Ba4NiB4W2 (C2221) by ML-r2SCAN meta-GGA → estimated band gap 0.0 eV
C7H6AgF3Zr2O2 (P-1, no. 2) by ML-r2SCAN+rVV10 → estimated band gap 2.7 eV
MoAsSe11O38 (P1) by ML-r2SCAN+rVV10 → estimated band gap 1.1 eV
Sn4Pd6Sr (P-6m2, no. 187) by ML-r2SCAN meta-GGA → estimated band gap 0.0 eV